* Im-3m Li(111) on P63/mmc WSe2(0001), fit 2: ML-r2SCAN+rVV10 with HSE06 band edges (remark: this method failed a lab check) electron barrier 0.44 eV
* orthorhombic Tl3Zn5In9Ge4S16 (space group Imm2, orthorhombic), at 300 K: ML-r2SCAN+rVV10 isotopically pure lattice thermal conductivity 0.55 W/(m K)
* TaGe2/CdSe (000-1) metal-semiconductor junction: ML-r²SCAN interface energy 1.11 J/m²
* amorphous Hf53Zr19Sc17Ti11 oxide: ML-r2SCAN with HSE06's shift (remark: a learned potential made the glass; this method failed a lab check) predicted Tauc gap 4.48 eV